# Machine-learning estimates for materials that may not exist (not simulated directly)

Calculations on a CaCd2Sb2(0001) [P-3m1]/Cu2O(111) [Pn-3m] stack with ML-r²SCAN+rVV10 (remark: this method failed a lab check) yield a work of separation of 1.19 J/m².